According to ML-r2SCAN+rVV10, GeTe4Zr5 (P3m1) has a density of states at the Fermi level of 0.326 per eV per atom. According to ML-r2SCAN, YNi4Zn8 intermetallic (P4/m) has a density of states at the Fermi level of 0.450 per eV per atom. According to ML-r2SCAN, As5Cr6Ni10Sb2Ta9 (R32) has a density of states at the Fermi level of 0.333 per eV per atom. At the ML-r2SCAN level, Ag5Au4Al2 intermetallic (P2/m) shows a density of states at the Fermi level of 0.242 per eV per atom.